Calculated results with some random noise added

An extra O atom between lattice sites and the Ti-on-In substitution side by side in bixbyite In2O3 was studied in approximate HSE06, where its complex binding energy, Ti_In(+1) + O_i(-2) → Ti_In–O_i(-1) equals 1.02 eV.

Within approximate HSE06, a nearest-neighbor pair of a vacancy on the O site and B at a Si site in sinoite (Si2N2O) is found to have a neutral complex dissociation energy of 3.14 eV.

Within approximate HSE06, a V_O vacancy beside a F atom occupying an O site in Hf0.5Zr0.5O2 in hafnia's polar orthorhombic form, with Hf and Zr in alternate (001) planes is found to have a binding energy of the complex formed via F_O(+1) + v_O(+2) → F_O–v_O(+3) of -0.25 eV.

A single Sn vacancy adjacent to Nb on the Sn sublattice in rutile SnO2 (P42/mnm) was studied in approximate HSE06 (remark: Nb_Sn–v_Sn can rearrange into a lower defect; v_Sn can rearrange into a lower defect), where its binding energy (positive if they attract) (Nb_Sn(+1) + v_Sn(-3) → Nb_Sn–v_Sn(-2)) equals 3.42 eV.

Within approximate HSE06, Al on Y's site next to Ca on Y's site in cubic Y2O3 (Ia-3) is found to have a binding energy (positive if they attract) (Al_Y(0) + Ca_Y(-1) → Al_Y–Ca_Y(-1)) of 0.31 eV.

O interstitial in fluorite-type CoSi2 was studied in approximate r2SCAN, where its long-range migration barrier (in all three dimensions) equals 1.94 eV.

Within approximate HSE06, the B_Ga-Li_Ga complex in hexagonal GaN (remark: the host may rearrange around B_Ga–Li_Ga(+1)) is found to have a transition level above valence band (+1/0) of 0.25 eV.

B on the Si sublattice with the Ge-on-Si substitution as its nearest neighbour in β-Si3N4 (P63/m) was studied in approximate HSE06 (remark: some electrons of B_Si–Ge_Si(-3) may be the host's own), where its -1/-3 ionization level above the VBM equals 5.41 eV.

Within approximate HSE06, the W_Hf-Y_Hf complex in monoclinic HfO2 (P21/c) is found to have a complex binding energy, W_Hf(+2) + Y_Hf(-1) → W_Hf–Y_Hf(+1) of 0.69 eV.

S on As's site next to Zn on Ga's site in zinc-blende GaAs (F-43m) was studied in approximate HSE06, where its pair binding energy for a Fermi level at the conduction band's bottom equals 0.45 eV.

The +2 state of diffusing Ca interstitials in WS2 (P63/mmc) (bulk 2H) was studied in approximate r2SCAN (remark: r2SCAN's barrier changed by -0.29 eV from the smaller supercell to the larger, so it may not be converged in the cell's size), where its energy barrier for diffusion (excluding formation) (within the (0 0 1) plane) equals 1.46 eV.

One N atom in place of a host O atom and substitutional Y on the Ge site side by side in α-quartz GeO2 was studied in approximate HSE06 (remark: N_O–Y_Ge can rearrange into a lower defect; the host may rearrange around N_O–Y_Ge(+1); Y_Ge can rearrange into a lower defect), where its binding energy (positive if they attract) (N_O(+1) + Y_Ge(0) → N_O–Y_Ge(+1)) equals 2.59 eV.

Within approximate HSE06, a complex of P at a Si site and a Si vacancy in 4H-SiC (remark: P_Si–v_Si can rearrange into a lower defect; v_Si(-4) may not be converged; v_Si can rearrange into a lower defect) is found to have a charge-conserving binding energy for P_Si(+1) + v_Si(-4) → P_Si–v_Si(-3) of 1.99 eV.

A complex of C replacing an O atom and Y at a Zr site in monoclinic ZrO2 was studied in approximate HSE06, where its stabilization energy of the pair in C_O(0) + Y_Zr(-1) → C_O–Y_Zr(-1) equals -0.32 eV.

Within approximate HSE06, one Ga atom in place of a host Zn atom adjacent to one Na atom in place of a host Zn atom in wurtzite ZnO (P63mc) (remark: a level of Na_Zn may be missing) is found to have a pair binding energy for a Fermi level at the conduction band's bottom of 0.18 eV.

Within approximate HSE06, one Cl atom in place of a host Te atom in the first coordination shell of P occupying one Te site in zinc-blende ZnTe (remark: the host may rearrange around Cl_Te–P_Te(-2); the host may rearrange around Cl_Te(-1)) is found to have an energy released by the reaction Cl_Te(-1) + P_Te(-1) → Cl_Te–P_Te(-2) of 0.39 eV.